Surrogate-model predictions

A Cu atom at an interstitial site next to interstitial Cu in HfO2 [Pca21] was studied in surrogate HSE06, where its binding energy (positive if they attract) (between neutral defects) equals 1.28 eV.